Compound  Space group  Functional  n
Ba₄Sb₂O₉  P2₁/m  ML-r2SCANh, of the electrons alone, at long wavelengths  1.89
magnesium titanium nitride (Mg₂Ti₅N₈)  Cc  ML-HSE  3.08
TiTeO₄  P6₂22  ML-HSE  2.17
actinium gallium nitride (AcGaN₂)  Pmc2₁  ML-r²SCAN  2.67
Ga₂Mg₂Se₄S  P-3m1  ML-r2SCAN and r2SCAN+rVV10  2.44
cesium gold selenide (Cs₃AuSe)  P6₃/mmc  ML-HSE  2.02
SrBi2(SeO3)4  P-1  ML-r2SCANh, of the electrons alone, at long wavelengths  1.94
scandium tantalum oxide (Sc₁₁Ta₃O₂₄)  P1  ML-r²SCAN  2.16
AsTeBr  R3m  ML-HSE06+D3, of the electrons alone, at long wavelengths  3.51
InAlSe₂S₆F₂  P321  ML-r2SCAN and r2SCAN+rVV10  2.19
HfZnAg₂TeS₃  Cm  ML-r2SCAN, of the electrons alone, at long wavelengths  2.61
Cu3(SeO3)2N2  C2/m  ML-r2SCAN+rVV10 and HSE06  1.96
magnesium scandium oxide (Mg₃Sc₂O₇)  Pmn2₁  ML-r2SCAN+U and HSE06  1.87
silver magnesium fluoride (AgMg₂F₅)  Cmcm  ML-r²SCAN  1.490
PtTe₂S₆  C2  ML-HSE  3.05
sodium lithium indium phosphide (Na₂LiInP₂)  Cmce  ML-r²SCAN  2.71
indium selenide (In₂Se₅)  C2/m  ML-HSE  2.99
SrSCNCl  P2₁/m  ML-r²SCAN  1.79
Ta₂Cs₅Sb₃O₁₀F₁₀  I4/m  ML-r2SCAN, of the electrons alone, at long wavelengths  1.69
CaAs2  P21/c  ML-r²SCAN  3.39
Ag₆Zn₅Li₄Ge₅S₂₀  P-6m2  ML-HSE06, of the electrons alone, at long wavelengths  2.27
Ti₂La₂O₅Se₂  I4/mmm  ML-HSE06, of the electrons alone, at long wavelengths  2.47
Ta₄Zr₈Li₈Rb₄O₃₃  P-1  ML-HSE06, on the structure from r2SCAN, of the electrons alone, at long wavelengths  1.86
rubidium platinum iridium selenide (RbPt₂IrSe₆)  P4₁22  ML-r²SCAN  3.19
BaCaCr2O2N4  Pc  ML-r2SCANh, of the electrons alone, at long wavelengths  2.46
sodium manganese oxide (NaMnO₄)  Pnma  ML-HSE  1.74
Sc3V2FeRuO11  Cc  ML-r2SCAN+U and HSE06  2.37
In₂Mg₂Se₄O  P-3m1  ML-r2SCAN and r2SCAN+rVV10  2.46
Na3Ca2AlCu2O6  P1  ML-r²SCAN  1.87
Ba3Cu12MgSn16O48  Fmm2  ML-HSE06, of the electrons alone, at long wavelengths  2.03
calcium magnesium oxide (CaMgO₂)  R-3m  ML-r²SCAN  1.82
KLuMo2O8  C2/c  ML-r²SCAN  1.99